Neural-network predictions for materials that may not exist:

compound; space group; theory; energy separation to the next conduction band [eV]
FrGaS₂; C2/c, #15; ML-r2SCAN+rVV10; 0.48
Rb2SrMgSb2; Pmc21; ML-r2SCAN+rVV10; 0.60